Values estimated by a neural network for known or invented materials:

Formula, Method, Remark, Schottky barrier to the conduction band [eV]
IrGe(001)/Bi2Se3(0001), ML-r2SCAN+rVV10 with HSE06 band edges, this method failed a lab check, -0.78
CoSi2(111)/Cu3NbSe4(100), ML-r2SCAN+rVV10 with HSE06 band edges, this method failed a lab check, 1.03
Al(111)/BaSiN2(010), ML-r2SCAN+rVV10 with HSE06 band edges, this method failed a lab check, 3.73
HfTe3(001)/CaMoO4(112), ML-r2SCAN+rVV10 with HSE06 band edges, this method failed a lab check, 1.55
Pd7Se2(001)/InGaO3(0001), ML-r2SCAN+rVV10 with HSE06 band edges, this method failed a lab check, 0.35
Au(100)/GaSb(110), ML-r2SCAN+rVV10 with HSE06 band edges, this method failed a lab check, 0.50
Mo3Te4(10-11)/Y2Ti2O7(100), ML-r2SCAN+rVV10 with HSE06 band edges, this method failed a lab check, 1.47
TiRu(111)/4H SiC(10-10), ML-r2SCAN+rVV10 with HSE06 band edges, this method failed a lab check, 1.63